Machine-learning estimates, not calculations

ML-HSE06 run on β-Ga2O3 [C2/m], C on O's site next to a vacancy of Ga (remark: shallow levels aren't counted) finished: (3+/+) level relative to the valence band maximum = 2.51 eV